# Values estimated by a neural network for materials that may not exist

[ML-r²SCAN+rVV10 with HSE06 band edges] P63/mmc Tm(0001) on P42/mnm ZnSb2O6(100) (remark: this method failed a lab check; 4f levels left out): electron barrier = -0.6 eV
[ML-r²SCAN+rVV10 with HSE06 band edges] InBr (110) contacted by Co₂MnSi (110) (remark: this method failed a lab check): electron barrier = 0.7 eV
[ML-r²SCAN+rVV10 with HSE06 band edges] P63/mmc Tc(0001) on P63/mmc InGaO3(0001) (remark: this method failed a lab check): electron barrier = 0.0 eV
[ML-r²SCAN+rVV10 with HSE06 band edges] Y₂SiO₅ (20-1) contacted by Pd₃Te₂ (010) (remark: this method failed a lab check): electron barrier = 3.2 eV
[ML-r²SCAN+rVV10 with HSE06 band edges] R-3m Sb(01-15) on P3121 Te(10-10) (remark: this method failed a lab check): electron barrier = 0.2 eV
[ML-r²SCAN+rVV10 with HSE06 band edges] Ga₂Te₅ (100) contacted by Ru₂Si (001) (remark: this method failed a lab check): electron barrier = 1.0 eV
[ML-r²SCAN+rVV10 with HSE06 band edges] P42/mnm RuO2(100) on Pnma Sb2Se3(100) (remark: this method failed a lab check): electron barrier = 0.8 eV
[ML-r²SCAN+rVV10 with HSE06 band edges] AlN (0001)A contacted by Ta₂C (01-11) (remark: this method failed a lab check): electron barrier = 2.5 eV
[ML-r²SCAN+rVV10 with HSE06 band edges] Pnnm CuSe2(010) on F-43m ZnS(110) (remark: this method failed a lab check): electron barrier = 2.2 eV
[ML-r²SCAN+rVV10 with HSE06 band edges] ZnTe (110) contacted by IrSi (101) (remark: this method failed a lab check): electron barrier = 1.2 eV
[ML-r²SCAN+rVV10 with HSE06 band edges] SrCO₃ (101) contacted by LaZn (111) (remark: this method failed a lab check): electron barrier = 1.2 eV
[ML-r²SCAN+rVV10 with HSE06 band edges] Fm-3m Cu(111) on Cmce KO(010) (remark: this method failed a lab check): electron barrier = 3.1 eV
[ML-r²SCAN+rVV10 with HSE06 band edges] SiO₂ (001) [P4₃2₁2] contacted by Ba₃SnO (100) (remark: this method failed a lab check): electron barrier = 2.0 eV
[ML-r²SCAN+rVV10 with HSE06 band edges] Rb₂S₃ (110) contacted by MoB₂ (10-14) (remark: this method failed a lab check): electron barrier = 1.7 eV
[ML-r²SCAN+rVV10 with HSE06 band edges] Th₃P₄ (110) contacted by RuO₂ (110) (remark: this method failed a lab check): electron barrier = 0.2 eV
[ML-r²SCAN+rVV10 with HSE06 band edges] Fm-3m Pt(110) on Pm-3m LaAlO3(110) (remark: this method failed a lab check): electron barrier = 2.2 eV